Surrogate-model predictions

We ran ML-estimated r2SCAN on C on interstitial sites with charge 0 in HfO2 (P21/c) (monoclinic) and found that its migration barrier is 1.97 eV.

We ran ML-predicted HSE06 on a nearest-neighbor pair of a Re_Ge substitution and In substituting for Ge in germanium (remark: shallow levels aren't counted) and found that its E_C − ε(+2/+1) is 0.35 eV.

When N-site Y with an adjacent N vacancy in rock-salt TiN is calculated with surrogate r2SCAN, the rate-limiting migration barrier is 3.81 eV.

When the Si monovacancy adjacent to the As_C substitutional defect in 3C-SiC is calculated with estimated HSE06, the neutral binding energy is 3.93 eV.

When Fe on Ga's site next to Fe on Ga's site in beta-Ga2O3 (C2/m) is calculated with ML-predicted HSE06 (remark: shallow levels aren't counted), the thermodynamic 0/-1 level above the valence band is 3.83 eV.

When an extra, interstitial Co atom paired with an O_i interstitial in zinc-blende GaAs is calculated with ML-HSE06, the binding energy of the complex formed via Co_i(+1) + O_i(0) → Co_i–O_i(+1) is 0.27 eV.

When substitutional Li on the Si sublattice beside a C atom occupying a Si site in alpha-quartz SiO2 is calculated with ML-HSE06 (remark: shallow levels aren't counted), the -1/-2 thermodynamic level (from VBM) is 3.74 eV.

We ran ML-predicted HSE06 on a Br atom occupying a P site next to Sr replacing a Ga atom in zinc-blende GaP (remark: shallow levels aren't counted) and found that its ε(+1/0) measured down from the conduction band edge is 0.33 eV.

When P atom at an interstitial site in charge state -1 in ZnO (wurtzite) is calculated with ML-estimated HSE06, the long-range migration barrier is 1.21 eV.

When a nearest-neighbor pair of a F interstitial and a K_Zn substitution in zinc-blende ZnS (F-43m) is calculated with estimated HSE06 (remark: shallow levels aren't counted), the transition level above valence band (-1/-2) is 1.13 eV.

We ran ML-estimated HSE06 on a complex of F substituting for O and Sc at a site normally held by Sn at nearest-neighbour separation in litharge-type SnO and found that its complex binding energy for total charge 0 is 0.43 eV.

We ran ML-estimated HSE06 on substitutional C on the P site paired with one Hf atom in place of a host In atom at nearest-neighbour distance in zinc-blende InP and found that its energy gain upon C_P(-1) + Hf_In(+1) → C_P–Hf_In(0) is 0.42 eV.

We ran ML-estimated HSE06 on Re on In's site next to interstitial Ni in bixbyite In2O3 (Ia-3) and found that its pair binding energy (Re_In(+2) + Ni_i(+2) → Re_In–Ni_i(+4)) is -1.22 eV.

When a Be atom at an interstitial site beside Ta at a Ga site in wurtzite GaN is calculated with ML-estimated HSE06, the binding energy (positive if they attract) (Ta_Ga(0) + Be_i(+2) → Ta_Ga–Be_i(+2)) is 0.53 eV.

We ran estimated HSE06 on interstitial Mg carrying total charge 0 in Al2O3 (R-3c) (corundum) and found that its migration enthalpy is 1.75 eV.

We ran surrogate HSE06 on Al on Zr's site next to Na on Zr's site in monoclinic ZrO2 (P21/c) (remark: shallow levels aren't counted) and found that its ε(-2/-4) referenced to the valence band edge is 2.17 eV.

We ran ML-estimated HSE06 on a complex of indium on the carbon site and a Si_C substitution in diamond and found that its complex binding energy for total charge +1 is 0.84 eV.

We ran estimated HSE06 on Be on the Sn sublattice and substitutional In on the Sn site side by side in rutile SnO2 (P42/mnm) and found that its energy lowering upon pairing, Be_Sn(0) + In_Sn(-1) → Be_Sn–In_Sn(-1) is 0.59 eV.

We ran ML-predicted HSE06 on Pd migration by the interstitial mechanism in BN (P63/mmc) (hexagonal, charge +1) and found that its migration barrier is 0.2 eV.

We ran ML-estimated DFT-HSE06 on a defect pair of interstitial vanadium and Mg at a substitutional site in diamond cubic silicon (Fd3̄m, #227) (remark: shallow levels aren't counted) and found that its transition level ε(0/-) measured from the VBM is 1.12 eV.

When migration of interstitial W in LaAlO3 (R-3c) (rhombohedral, charge +4) is calculated with surrogate r2SCAN, the diffusion barrier is 2.53 eV.

We ran ML-estimated HSE06 on a nearest-neighbor pair of Y in place of one Hf atom and substitutional Lu on the Hf sublattice in hafnon (HfSiO4) (remark: shallow levels aren't counted) and found that its 0/-1 thermodynamic level below the CBM is 6.77 eV.

We ran ML-predicted HSE06 on a complex of rhenium in place of one tungsten atom and tellurium in place of one sulfur atom in bulk 2H-WS2 and found that its binding energy (Fermi level at the valence band's top) is -0.03 eV.

When the Lu_Ge-Sr_Ge complex in rutile GeO2 (P42/mnm) is calculated with ML-estimated HSE06 (remark: shallow levels aren't counted), the transition level for 0/-1 relative to the VBM is 0.99 eV.

We ran ML-HSE06 on the 1NN complex of a single Al atom replacing Ti with one Te atom in place of a host O atom in anatase TiO2 (I41/amd) and found that its stabilization energy of the pair in Al_Ti(-1) + Te_O(0) → Al_Ti–Te_O(-1) is 0.49 eV.

When a complex of potassium at an yttrium site and interstitial oxygen in cubic Y2O3 (Ia-3) is calculated with ML-estimated HSE06, the pair binding energy at total charge -2 is 0.53 eV.

We ran ML-predicted HSE06 on an interstitial H atom directly beside As at a site normally held by Sr in tetragonal SrTiO3 and found that its binding energy with the Fermi level at mid-gap is 0.56 eV.

When C in place of one Se atom next to Ta replacing a W atom in bulk 2H-WSe2 is calculated with estimated HSE06 (remark: shallow levels aren't counted), the distance of the -1/-2 level below the conduction band is 0.36 eV.

We ran ML-estimated HSE06 on substitutional O on the S site with the Si-on-Mo substitution as its nearest neighbour in 2H-MoS2 and found that its pair binding energy (O_S(0) + Si_Mo(-2) → O_S–Si_Mo(-2)) is 0.22 eV.

We ran surrogate HSE06 on Si on interstitial sites [+4] in YOF (R-3m) (rhombohedral) and found that its kinetic barrier to long-range diffusion is 2.11 eV.

When In on Cd's site next to Nb on Cd's site in zinc-blende CdTe is calculated with ML-HSE06, the binding energy evaluated at mid-gap is -0.18 eV.

When the Te_N-Mn_i complex in β-Si3N4 is calculated with ML-HSE06 (remark: shallow levels aren't counted), the (0/-1) level measured from the valence band maximum is 4.95 eV.